Machine-learning estimates, not calculations

Mo$_3$Ge (100) [Pm-3n] covered by YSe (100) [Fm-3m] by ML-r²SCAN+rVV10 → work of separation W$_{sep}$ 2.05 J m⁻²
Ta(110) on ZrSi(210) (FeB structure) by ML-r²SCAN+rVV10 (remark: this method has passed no lab check, and failed one on pairs that react) → work of separation W$_{sep}$ 3.74 J m⁻²
CaAgAs (10-10) [P-62m] covered by VNi$_3$ (112) [I4/mmm] by ML-r²SCAN+rVV10 (remark: this method failed a lab check: work of separation) → work of separation W$_{sep}$ 2.76 J m⁻²
F-43m GaAs(110) on P4/nmm LaCuOS(102) by ML-r²SCAN+rVV10 → work of separation W$_{sep}$ 0.84 J m⁻²
Ca$_4$P$_2$O (001) [I4/mmm] covered by Pt (100) [Fm-3m] by ML-r²SCAN+rVV10 (remark: this method failed a lab check: work of separation) → work of separation W$_{sep}$ 2.51 J m⁻²
BeO (11-20) [P6$_3$mc] covered by AlO$_2$H (100) [Pnma] by ML-r²SCAN+rVV10 → work of separation W$_{sep}$ 0.46 J m⁻²
CuS (0001) [P6$_3$/mmc] covered by Ni (111) [Fm-3m] by ML-r²SCAN+rVV10 → work of separation W$_{sep}$ 2.44 J m⁻²
BiInO$_3$ (110) [Pna2$_1$] covered by AgLaOS (001) [P4/nmm] by ML-r²SCAN+rVV10 → work of separation W$_{sep}$ 0.82 J m⁻²
RbO (011) [Immm] covered by TlI (010) [Cmcm] by ML-r²SCAN+rVV10 → work of separation W$_{sep}$ 0.31 J m⁻²
SnSe$_2$ (0001) [P-3m1] covered by Mo$_3$Ge (111) [Pm-3n] by ML-r²SCAN+rVV10 (remark: this method failed a lab check: work of separation) → work of separation W$_{sep}$ 3.31 J m⁻²
Fd-3m ZnRh2O4(110) on Fm-3m MgO(100) by ML-r²SCAN+rVV10 → work of separation W$_{sep}$ 1.33 J m⁻²
Ni(001) on WSi2(101) (molybdenum disilicide structure) by ML-r²SCAN+rVV10 (remark: this method has passed no lab check, and failed one on pairs that react) → work of separation W$_{sep}$ 4.45 J m⁻²
BaF$_2$ (111) [Fm-3m] covered by NbN (100) [Fm-3m] by ML-r²SCAN+rVV10 (remark: this method failed a lab check: work of separation) → work of separation W$_{sep}$ 0.78 J m⁻²
K$_2$PdCl$_6$ (111) [Fm-3m] covered by InSe (0001) [R3m] by ML-r²SCAN+rVV10 → work of separation W$_{sep}$ 0.24 J m⁻²
Zr$_3$Te (101) [I-4] covered by Ag (111) [Fm-3m] by ML-r²SCAN+rVV10 → work of separation W$_{sep}$ 1.91 J m⁻²
Cmcm Hf3AlN(001) on Pnma TiSi(001) by ML-r²SCAN+rVV10 → work of separation W$_{sep}$ 2.91 J m⁻²
Ca$_2$Nb$_2$O$_7$ (110) [Fd-3m] covered by KCl (110) [Fm-3m] by ML-r²SCAN+rVV10 → work of separation W$_{sep}$ 0.43 J m⁻²
I4/mcm Ta2Si(211) on Fd-3m Si(111) by ML-r²SCAN+rVV10 (remark: this method failed a lab check: work of separation) → work of separation W$_{sep}$ 3.25 J m⁻²
I-42d CuAlS2(110) on Fm-3m BaF2(110) by ML-r²SCAN+rVV10 → work of separation W$_{sep}$ 0.74 J m⁻²
Rb$_2$CaH$_4$ (001) [I4/mmm] covered by Sc$_3$InN (100) [Pm-3m] by ML-r²SCAN+rVV10 (remark: this method failed a lab check: work of separation) → work of separation W$_{sep}$ 0.74 J m⁻²
CuSbS$_2$ (001) [Pnma] covered by ZnO (10-10) [P6$_3$mc] by ML-r²SCAN+rVV10 → work of separation W$_{sep}$ 0.71 J m⁻²
LaInO$_3$ (100) [Pnma] covered by NiSi$_3$P$_4$ (102) [I-42m] by ML-r²SCAN+rVV10 → work of separation W$_{sep}$ 1.48 J m⁻²
Co$_2$MnSi (110) [Fm-3m] covered by ZrH$_2$ (112) [I4/mmm] by ML-r²SCAN+rVV10 → work of separation W$_{sep}$ 2.8 J m⁻²
NiWO$_4$ (120) [P2/c] covered by WC (11-20) [P-6m2] by ML-r²SCAN+rVV10 (remark: this method failed a lab check: work of separation) → work of separation W$_{sep}$ 2.22 J m⁻²